Approximate values from a learned model for possibly hypothetical materials

## orthorhombic lanthanum germanide (LaGe) (Pca21, No. 29), (010)-oriented surface
ML-DFT (r2SCAN) results
surface energy: 0.77 J/m²

## monoclinic As6KP4Ti7Zn6(001) (C2/m, No. 12)
ML-DFT (r2SCAN) results
surface energy: 0.34 J/m²